Neural-network predictions for possibly hypothetical materials (not simulated directly).

* HfCuIn [Pnma]: ML-PBEsol estimated Eg 0.0 eV
* Mg3Cd [Pm-3m]: ML-r²SCAN+rVV10 estimated Eg 0.0 eV